Machine-learning estimates for materials that may not exist.

According to ML-r²SCAN, Na2MnGa2SnSe6 (space group No. 82) (remark: without LO-TO splitting) has an ω_max(Γ) of 253 cm^-1. At the ML-r²SCAN level, CaHgO2 (space group No. 166) (remark: without LO-TO splitting) shows an ω_max(Γ) of 670 cm^-1.